Estimates for ideal, clean interfaces

compound & functional & remark & work of separation [J/m²] \\
\hline
Cu(100) [Fm-3m]/ZrH2(112) [I4/mmm] interface & ML-estimated r2SCAN+rVV10 & - & 2.3 \\
MgAu(111) [Pm-3m]/Fe4N(111) [Pm-3m] interface & ML-estimated r2SCAN+rVV10 & - & 2.6 \\
CoSn2(110) [I4/mcm]/ZnO2H2(001) [P2_12_12_1] interface & ML-estimated r2SCAN+rVV10 & this method failed a lab check: work of separation & 0.9 \\
WN(10-12) [P-6m2]/K2PtS2(011) [Immm] interface & ML-estimated r2SCAN+rVV10 & this method failed a lab check: work of separation & 1.7 \\
YNi2(111) [Fd-3m]/Pb(110) [Fm-3m] interface & ML-estimated r2SCAN+rVV10 & - & 2.3 \\
P63/mmc Pt2B(10-10) on Im-3m Ta(110) & ML-estimated r2SCAN+rVV10 & - & 5 \\
LaPb3(100) [Pm-3m]/ZnAs2(100) [P2_1/c] interface & ML-estimated r2SCAN+rVV10 & this method failed a lab check: work of separation & 0.9 \\
TiC(100) [Fm-3m]/SnO(001) [P4/nmm] interface & ML-estimated r2SCAN+rVV10 & this method failed a lab check: work of separation & 0.5 \\